Crystal; Theory; Remark; Work of separation W_sep [J/m²]
Ni (001)/Ti-terminated CaTiO3 (010); ML-r²SCAN+rVV10; this method failed a lab check; 1.90
CuPd(110) on BaO-ended BaTiO3(001) (cubic perovskite structure); ML-r²SCAN+rVV10; this method failed a lab check; 0.82
CuZn (110)/Si-terminated Mo5Si3 (110); ML-r²SCAN+rVV10; this method failed a lab check; 2.68
Ni(111) on LaPO4(001) (monazite structure); ML-r²SCAN+rVV10; this method failed a lab check; 0.93
Au (111)/Al-terminated Ti2AlN (0001); ML-r²SCAN+rVV10; this method failed a lab check; 3.09
TiAl (101)/Zr-terminated Zr2SnC (0001); ML-r²SCAN+rVV10; this method failed a lab check; 3.72
TiN (001)/Ca-terminated CaZrO3 (010); ML-r²SCAN+rVV10; this method failed a lab check; 1.12
Pt3Sn (111)/V-terminated V2AlC (0001); ML-r²SCAN+rVV10; this method failed a lab check; 4.97
Cd(0001) on YB6(111) (calcium hexaboride structure); ML-r²SCAN+rVV10; this method failed a lab check; 0.89
AgMg(110) on BeAl2O4(100) (olivine structure); ML-r²SCAN+rVV10; this method failed a lab check; 1.68
RuAl (110)/Si-terminated La2SiO5 (010); ML-r²SCAN+rVV10; this method failed a lab check; 1.05
Cr (110)/PtCoO2 (01−12); ML-r²SCAN+rVV10; this method failed a lab check; 3.60